Estimated by a model fitted to DFT

| compound | functional | remark | result |
|---|---|---|---|
| Cmcm HfGe2(021) on R-3m Ge4As2Te7(0001) | surrogate r2SCAN+rVV10 | this method failed a lab check: work of separation | interface separation energy 0.5 J/m^2 |
| tetragonal In(110)/orthorhombic CrB4(101) | surrogate r2SCAN+rVV10 | - | interface separation energy 1.8 J/m^2 |
| monoclinic NbSe3(001)/tetragonal TiAlN2(001) [rock salt (100)] | surrogate r2SCAN+rVV10 | - | interface separation energy 1.5 J/m^2 |
| cubic Au(111)/tetragonal Ag4SiO4(111) | surrogate r2SCAN+rVV10 | this method failed a lab check: work of separation | interface separation energy 1.3 J/m^2 |
| trigonal Ta2C(0001)/orthorhombic BiF3(101) | surrogate r2SCAN+rVV10 | this method failed a lab check: work of separation | interface separation energy 2.2 J/m^2 |
| rock salt-structured MgO(001)/Zr(0001) interface | surrogate r2SCAN+rVV10 | this method failed a lab check: a work of adhesion's change between two substrates | work of interfacial separation per unit area 1.3 J/m^2 |
| Fe2P-structured Pd2Si(11−21)/NiAl(110) interface | surrogate r2SCAN+rVV10 | this method has passed no lab check, and failed one on pairs that react | work of interfacial separation per unit area 3.1 J/m^2 |
| tetragonal Pt2Si(100)/cubic BaMoO3(110) | surrogate r2SCAN+rVV10 | - | interface separation energy 1.4 J/m^2 |
| cubic RuAl(100)/hexagonal Si3N4(10-10) | surrogate r2SCAN+rVV10 | this method failed a lab check: work of separation | interface separation energy 3.7 J/m^2 |
| cubic ThRh3(111)/cubic Pb(111) | surrogate r2SCAN+rVV10 | - | interface separation energy 2.5 J/m^2 |
| Imma BaAg2(011) on P63/mmc Ti3AlC2(0001) | surrogate r2SCAN+rVV10 | - | interface separation energy 2 J/m^2 |
| R32 Ni3Se2(11-20) on Pnma Nb2C(011) | surrogate r2SCAN+rVV10 | - | interface separation energy 3.6 J/m^2 |
| orthorhombic ZrSi2(001)/hexagonal Tb(10-10) | surrogate r2SCAN+rVV10 | - | interface separation energy 3 J/m^2 |
| tetragonal HfH2(112)/cubic SiC2N4(100) | surrogate r2SCAN+rVV10 | this method failed a lab check: work of separation | interface separation energy 2.2 J/m^2 |
| orthorhombic TaNi3(010)/rhombohedral Ti2O3(0001) | surrogate r2SCAN+rVV10 | - | interface separation energy 2.8 J/m^2 |
| orthorhombic Ir3Si4(100)/orthorhombic Ti9Se2(100) | surrogate r2SCAN+rVV10 | - | interface separation energy 4.5 J/m^2 |
| monoclinic HfSe3(001)/tetragonal CuGaS2(110) | surrogate r2SCAN+rVV10 | - | interface separation energy 0.4 J/m^2 |
| tetragonal BiOCl(001)/rhombohedral RbLaO2(0001) | surrogate r2SCAN+rVV10 | - | interface separation energy 0.3 J/m^2 |
| W(110) (Im-3m)/orthorhombic Cs2Se3(010) | surrogate r2SCAN+rVV10 | this method failed a lab check: work of separation | interface separation energy 1.9 J/m^2 |
| P-31m InSiTe3(0001) on P-3m1 Tm2O2S(0001) | surrogate r2SCAN+rVV10 | - | interface separation energy 0.3 J/m^2 |
| Im-3m Nb(110) on Pnnm FeP2(001) | surrogate r2SCAN+rVV10 | this method failed a lab check: work of separation | interface separation energy 4.2 J/m^2 |
| P-4m2 AlInP2(001) [zincblende (100)] on Fd-3m ZnAl2O4(100) | surrogate r2SCAN+rVV10 | - | interface separation energy 1.9 J/m^2 |
| tetragonal TaO2(101)/SiO2(101) (P41212) | surrogate r2SCAN+rVV10 | this method failed a lab check: work of separation | interface separation energy 2.7 J/m^2 |
| P63/mmc Tl(0001) on Pbam Pb3O4(110) | surrogate r2SCAN+rVV10 | this method failed a lab check: work of separation | interface separation energy 0.7 J/m^2 |
| tungsten carbide-structured MoC(10−11)/Cd(0001) interface | surrogate r2SCAN+rVV10 | this method has passed no lab check, and failed one on pairs that react | work of interfacial separation per unit area 2 J/m^2 |
| P4/mbm RbAlF4(001) on Pca21 ZrO2(100) | surrogate r2SCAN+rVV10 | - | interface separation energy 0.2 J/m^2 |
| cubic ThN(110)/trigonal GeO2(10-11) | surrogate r2SCAN+rVV10 | this method failed a lab check: work of separation | interface separation energy 3.4 J/m^2 |
| Im-3m Ra(100) on R-3m LiPb(11-20) | surrogate r2SCAN+rVV10 | - | interface separation energy 1 J/m^2 |
| I4/mmm Ba3In2O6(001) on Fm-3m LiI(100) | surrogate r2SCAN+rVV10 | - | interface separation energy 0.9 J/m^2 |
| P-3m1 TiTe2(0001) on P-3m1 Er2O2Se(0001) | surrogate r2SCAN+rVV10 | this method failed a lab check: work of separation | interface separation energy 0.5 J/m^2 |
| orthorhombic Ag5SbS4(110)/rhombohedral KNdS2(0001) | surrogate r2SCAN+rVV10 | - | interface separation energy 0.5 J/m^2 |
| orthorhombic Sc2Te3(001)/rhombohedral NaInSe2(10-14) | surrogate r2SCAN+rVV10 | - | interface separation energy 0.4 J/m^2 |